Formula  Theory  Remark  Refractive index at 633 nm
melt-quenched amorphous Y2O3/Al2O3-doped ZnO (18 mol% Y2O3 and 6.2 mol% Al2O3)  ML-r²SCAN with HSE06's shift  a learned potential made the glass; this method failed a lab check  1.97
amorphous Si52La28Ti12Ca8 oxide  ML-r²SCAN with HSE06's shift  a learned potential made the glass; this method failed a lab check  1.78
amorphous Hf83Ti11Mg6 oxide  ML-r²SCAN with HSE06's shift  a learned potential made the glass; this method failed a lab check  2.11
melt-quenched amorphous Si0.96Hf0.04O2  ML-r²SCAN with HSE06's shift  a learned potential made the glass; this method failed a lab check  1.48
melt-quenched amorphous Al2O3-Nb2O5-HfO2-WO3 (23.7 mol% Al2O3, 20.1 mol% Nb2O5 and 17.3 mol% WO3, balance HfO2)  ML-r²SCAN with HSE06's shift  a learned potential made the glass; this method failed a lab check  1.98
melt-quenched amorphous In2O3-GeO2 (40 mol% GeO2, balance In2O3)  ML-r²SCAN with HSE06's shift  a learned potential made the glass; this method failed a lab check  2.04
melt-quenched amorphous Hf0.81Ta0.14Al0.05O2.045  ML-r²SCAN with HSE06's shift  a learned potential made the glass; this method failed a lab check  2.09
melt-quenched amorphous Bi0.86Te0.14O1.57  ML-r²SCAN with HSE06's shift  a learned potential made the glass; this method failed a lab check  2.34
melt-quenched amorphous C0.49B0.47H0.04 (ρ = 2.531 g/cm³)  ML-r²SCAN with HSE06's shift  a learned potential made the glass; this method failed a lab check  3.1
melt-quenched amorphous Al2O3-Nb2O5-HfO2 (22.9 mol% Nb2O5 and 9.5 mol% HfO2, balance Al2O3)  ML-r²SCAN with HSE06's shift  a learned potential made the glass; this method failed a lab check  1.88
melt-quenched amorphous Al0.5Hf0.33Si0.17OxNy (N/(N+O) = 0.2)  ML-r²SCAN with HSE06's shift  a learned potential made the glass; this method failed a lab check  1.92
melt-quenched amorphous N0.36Si0.33C0.2H0.11 (ρ = 2.983 g/cm³)  ML-r²SCAN with HSE06's shift  a learned potential made the glass; this method failed a lab check  2.27
melt-quenched amorphous SnO2-SiO2-La2O3 (44 mol% SiO2 and 9.9 mol% La2O3, balance SnO2)  ML-r²SCAN with HSE06's shift  a learned potential made the glass; this method failed a lab check  1.83
melt-quenched amorphous HfO2-SiO2-MgO-TiO2 (31 mol% SiO2, 10 mol% MgO and 7 mol% TiO2, balance HfO2)  ML-r²SCAN with HSE06's shift  a learned potential made the glass; this method failed a lab check  1.88
melt-quenched amorphous Si0.41C0.32N0.27 (ρ = 2.965 g/cm³)  ML-r²SCAN with HSE06's shift  a learned potential made the glass; this method failed a lab check  2.60
melt-quenched amorphous Te0.68Al0.24Zr0.08OxNy (N/(N+O) = 0.49)  ML-r²SCAN with HSE06's shift  a learned potential made the glass; this method failed a lab check  2.31